Surrogate-model predictions (not calculations)

amorphous Ge$_{27}$Si$_{23}$Sb$_{50}$ by ML-r2SCAN+rVV10 (remark: a learned potential made the glass) -> Young's modulus 49.0 GPa
amorphous Sc48Si32Zr16Bi4 oxide by ML-r2SCAN+rVV10 (remark: a learned potential made the glass) -> Young's modulus 106 GPa
amorphous (SiO$_2$)$_{0.742}$(Ga$_2$O$_3$)$_{0.124}$(TiO$_2$)$_{0.135}$ by ML-r2SCAN+rVV10 (remark: a learned potential made the glass) -> Young's modulus 64 GPa
amorphous Mg56Ga38C6 oxide by ML-r2SCAN+rVV10 (remark: a learned potential made the glass) -> Young's modulus 115 GPa
amorphous Ge$_{41}$Te$_4$Se$_{55}$ by ML-r2SCAN+rVV10 (remark: a learned potential made the glass) -> Young's modulus 22.4 GPa
amorphous (SrO)$_{0.419}$(Ga$_2$O$_3$)$_{0.163}$(SnO$_2$)$_{0.291}$(GeO$_2$)$_{0.128}$ by ML-r2SCAN+rVV10 (remark: a learned potential made the glass) -> Young's modulus 78 GPa
amorphous Ge$_{85}$Si$_{15}$ by ML-r2SCAN+rVV10 (remark: a learned potential made the glass) -> Young's modulus 85 GPa
Co$_{53}$Zr$_{16}$Sb$_{17}$B$_{14}$ glass by ML-r2SCAN meta-GGA (remark: a learned potential made the glass; the modulus is about 15% above a fully relaxed glass's) -> Young's modulus 118 GPa
amorphous (La$_2$O$_3$)$_{0.77}$(Ta$_2$O$_5$)$_{0.23}$ by ML-r2SCAN+rVV10 (remark: a learned potential made the glass) -> Young's modulus 83 GPa
amorphous Si$_{70}$N$_9$O$_{13}$H$_8$ (mass density 2.371 g cm⁻³) by ML-r2SCAN+rVV10 (remark: a learned potential made the glass) -> Young's modulus 111 GPa
amorphous (La$_2$O$_3$)$_{0.339}$(Ta$_2$O$_5$)$_{0.236}$(SiO$_2$)$_{0.283}$(HfO$_2$)$_{0.142}$ by ML-r2SCAN+rVV10 (remark: a learned potential made the glass) -> Young's modulus 85 GPa
amorphous W42Zr33Hf25 oxide by ML-r2SCAN+rVV10 (remark: a learned potential made the glass) -> Young's modulus 73 GPa